Estimates, from a fitted model

Sr3FeO4F displays an ML-estimated band gap of 1.4 electron-volts.
InSb0.95Ge0.05 (F-43m) displays an ML-estimated band gap of 0.40 electron-volts.
LiC3N4H6Cl (Pnma) displays an ML-estimated band gap of 5.1 electron-volts.
Gd2La0.94Pr0.06CrO6 displays an ML-estimated band gap of 3.2 electron-volts.
P2Hg displays an ML-estimated band gap of 1.3 electron-volts.
Sr2LaLuSe5 displays an ML-estimated band gap of 2.2 electron-volts.
Dy3Al0.5SiS6.99Pd0.01 displays an ML-estimated band gap of 2.4 electron-volts.
FeCuSeS displays an ML-estimated band gap of 0.31 electron-volts.
SnCl4 displays an ML-estimated band gap of 4.4 electron-volts.
Ge2S3Sb2Se2 displays an ML-estimated band gap of 1.4 electron-volts.
SnTeH12N4Cl6 (Cmce) displays an ML-estimated band gap of 2.8 electron-volts.
KHoZnTe3 displays an ML-estimated band gap of 2.0 electron-volts.